Machine-learning estimates, not calculations

Crystal; Space group; System; Theory; Remark; Result
SiGe, ordered as zinc blende (the real alloy is random); -; Sb at a site normally held by Si immediately neighbouring an extra Co atom between lattice sites; estimated HSE06; shallow levels aren't counted; +1/0 level, VBM-referenced 0.91 eV
HfSiO4; I41/amd; carbon substituting for oxygen paired with substitutional yttrium on the hafnium sublattice; ML-predicted HSE06; shallow levels aren't counted; transition level above valence band (-2/-3) 4.42 eV
β-Si3N4; -; 1NN complex of a single Te atom replacing N with the K interstitial; ML-estimated HSE06; shallow levels aren't counted; ε(0/-2) referenced to the valence band edge 5.41 eV
α-quartz SiO2; P3221; extra Cr atom between lattice sites paired with an interstitial Be atom at nearest-neighbour distance; estimated HSE06; shallow levels aren't counted; energy of the +1/0 transition above the valence band top 5.66 eV